Surrogate-model predictions

When La(111) on HfO2(001) (tetragonal zirconia structure) is calculated with surrogate r²SCAN+rVV10 (remark: this method failed a lab check: a work of adhesion's change between two substrates), the reversible work per unit area to separate the interface into two free surfaces is 1.83 J/m2.

We ran surrogate r²SCAN+rVV10 on I4/mmm Pt2Si(112) on P63/mmc PtSn(10-10) and found that its work per unit area to separate the interface into two free surfaces is 2.42 J/m2.

When cubic MgAu(100) covered by body-centered cubic Ra(110) is calculated with surrogate r²SCAN+rVV10, the work per unit area to separate the interface into two free surfaces is 1.73 J/m2.

When the Pt(111)–rock salt-structured NbC(001) interface is calculated with surrogate r²SCAN+rVV10 (remark: this method has passed no lab check, and failed one on pairs that react), the reversible work per unit area to separate the interface into two free surfaces is 3.24 J/m2.

When cubic K2PtCl6(111) covered by rhombohedral RbErO2(0001) is calculated with surrogate r²SCAN+rVV10, the work per unit area to separate the interface into two free surfaces is 0.47 J/m2.

We ran surrogate r²SCAN+rVV10 on P63/mmc Pt2B(0001) on Fd-3m NdPt2(110) and found that its work per unit area to separate the interface into two free surfaces is 3.27 J/m2.

We ran surrogate r²SCAN+rVV10 on trigonal HfS2(0001) covered by orthorhombic KCuO2(110) and found that its work per unit area to separate the interface into two free surfaces is 0.28 J/m2.

We ran surrogate r²SCAN+rVV10 on hexagonal SrAs(10-10) covered by tetragonal Mo2N(001) (remark: this method failed a lab check: work of separation) and found that its work per unit area to separate the interface into two free surfaces is 1.8 J/m2.